Neural-network predictions

With ML-r2SCAN with spin–orbit coupling, we obtain for NaInHfS₃ (space group P2₁/m, #11) a r2SCAN gap with the coupling of 0.94 eV.
Calculations on Sb₂MgSe₄ (space group R3̄m, #166) with ML-r2SCAN with spin–orbit coupling yield a r2SCAN gap with the coupling of 0.49 eV.
With ML-r2SCAN with spin–orbit coupling, we obtain for CsInW₂O₈ (space group P3̄m1, #164) a r2SCAN gap with the coupling of 5.24 eV.
Calculations on selenium tetrabromide (space group P2/c, #13) with ML-r2SCAN with spin–orbit coupling yield a r2SCAN gap with the coupling of 1.94 eV.